Surrogate-model predictions for known or invented materials (not simulated directly):

* tetragonal Sr₃Ti₂O₇ (001) on α-CaF₂ (110): ML-r2SCAN+rVV10 (remark: this method failed a lab check) work of separation 0.97 J/m²
* orthorhombic PtGe (101) on cubic LaRu₂ (111): ML-r2SCAN+rVV10 (remark: this method failed a lab check) work of separation 3.05 J/m²
* bct In (101) on cubic GaAs (110): ML-r2SCAN+rVV10 (remark: this method failed a lab check) work of separation 0.77 J/m²
* B35 CoSn (10-10) on trigonal ZrSe₂ (0001): ML-r2SCAN+rVV10 (remark: this method failed a lab check) work of separation 0.95 J/m²
* Pca21 CoAsS(010) on Pnma SrCaGe(001): ML-r2SCAN+rVV10 (remark: this method failed a lab check) work of separation 1.48 J/m²
* Fm-3m Pt(111) on I-42m Cu2ZnGeS4(110): ML-r2SCAN+rVV10 (remark: this method failed a lab check) work of separation 1.79 J/m²
* monoclinic MgWO₄ (010) on cubic AlAs (110): ML-r2SCAN+rVV10 (remark: this method failed a lab check) work of separation 0.60 J/m²
* trigonal Li₂CeN₂ (0001) on chalcopyrite CuBS₂ (101): ML-r2SCAN+rVV10 (remark: this method failed a lab check) work of separation 1.19 J/m²
* orthorhombic BaPd (010) on NiB₂ (110) [Fm-3m]: ML-r2SCAN+rVV10 (remark: this method failed a lab check) work of separation 1.83 J/m²
* cubic InAs (110) on orthorhombic GeS (001), coincidence cell 2: ML-r2SCAN+rVV10 (remark: this method failed a lab check) work of separation 0.33 J/m²
* P42/mnm MoO2(100) on I41md TaAs(101): ML-r2SCAN+rVV10 (remark: this method failed a lab check) work of separation 1.71 J/m²
* orthorhombic ZrPtGe (001) on cubic La₂Hf₂O₇ (110): ML-r2SCAN+rVV10 (remark: this method failed a lab check) work of separation 1.11 J/m²
* P-3m1 SrZn2P2(10-11) on Fm-3m NaCl(100): ML-r2SCAN+rVV10 (remark: this method failed a lab check) work of separation 0.44 J/m²
* SiC (100) [F-43m] on cubic ZnGa₂O₄ (110): ML-r2SCAN+rVV10 (remark: this method failed a lab check) work of separation 3.55 J/m²
* face-centered cubic Au (100) on cubic YNiBi (110): ML-r2SCAN+rVV10 (remark: this method failed a lab check) work of separation 2.33 J/m²
* orthorhombic LaLuO₃ (100) on face-centered cubic Rh (111): ML-r2SCAN+rVV10 (remark: this method failed a lab check) work of separation 2.00 J/m²
* cubic TiN (100) on orthorhombic LaOS (110): ML-r2SCAN+rVV10 (remark: this method failed a lab check) work of separation 0.87 J/m²
* tetragonal Ta₃B₂ (111) on tetragonal AgAuF₄ (101): ML-r2SCAN+rVV10 (remark: this method failed a lab check) work of separation 4.85 J/m²
* Cmc21 MoP2(111) on P4/nmm PbClF(001): ML-r2SCAN+rVV10 (remark: this method failed a lab check) work of separation 0.44 J/m²
* hexagonal WSe₂ (0001) on hexagonal LiO (10-12): ML-r2SCAN+rVV10 (remark: this method failed a lab check) work of separation 0.41 J/m²
* rhombohedral Zr₃O (0001) on hexagonal MoTe₂ (0001): ML-r2SCAN+rVV10 (remark: this method failed a lab check) work of separation 1.66 J/m²
* orthorhombic Ag₂SO₄ (111) on orthorhombic antiperovskite Ba₃SiO (010), coincidence cell 4: ML-r2SCAN+rVV10 (remark: this method failed a lab check) work of separation 1.64 J/m²
* Fm-3m CaF2(110) on C2/m As2Te3(001): ML-r2SCAN+rVV10 (remark: this method failed a lab check) work of separation 0.26 J/m²
* cubic NiAl (110) on cubic Li₂S (111): ML-r2SCAN+rVV10 (remark: this method failed a lab check) work of separation 0.46 J/m²